Machine-learning estimates, not calculations

| Crystal | System | Functional | Neutral binding energy [eV] |
|---|---|---|---|
| monoclinic HfO2 | Sc-on-Hf substitution and interstitial K on neighbouring sites | ML-predicted HSE06 | 5.56 |